crystal; theory; density (d) [g cm⁻³]
a-SiYAlTiOx (Si:Y:Al:Ti = 41:36:15:8); an ML model of a learned potential; 3.57
a-Ge–Si–S (27 at.% Ge, 17 at.% Si and 56 at.% S); an ML model of a learned potential; 2.54